Properties predicted by machine learning for possibly hypothetical materials (not calculations)

monoclinic Na3TaO4 (sodium orthotantalate) [C2/m, No. 12] / ML-DFT-r2SCAN / low-frequency dielectric constant 13.5
monoclinic DyO4Yb [C2/c, No. 15] / ML-r²SCAN and PBEsol / low-frequency dielectric constant 15.7
tetragonal AgBO8S2 [P4/ncc, No. 130] / ML-r²SCAN and HSE06 / low-frequency dielectric constant 7.1
BaTiF5 [C2/c] / ML-r²SCAN+U and HSE06 / low-frequency dielectric constant 7.5
Y3CoO6 [P-1] / ML-DFT-r2SCAN / low-frequency dielectric constant 15.9
AgFeO2 [R-3m] / ML-r²SCANh / low-frequency dielectric constant 13.9
Sm2Tc2O7 [R3m] / ML-r²SCAN and HSE06 / low-frequency dielectric constant 23.2
tetragonal Be15O16Se [P-4m2, No. 115] / ML-r²SCAN+U, with PBEsol+U's ε∞ / low-frequency dielectric constant 7.6
triclinic F3Li2NaS2Si [P-1, No. 2] / ML-DFT-r2SCAN / low-frequency dielectric constant 7.2
monoclinic BiGa4Mg4O16Y3 [Cm, No. 8] / ML-DFT-r2SCAN / low-frequency dielectric constant 18.8
triclinic Br21Cl3Gd4K12 [P-1, No. 2] / ML-r²SCAN and r²SCAN+rVV10 / low-frequency dielectric constant 6.28
rhombohedral GeLi2Se4Zn [R3, No. 146] / ML-r²SCANh / low-frequency dielectric constant 7.8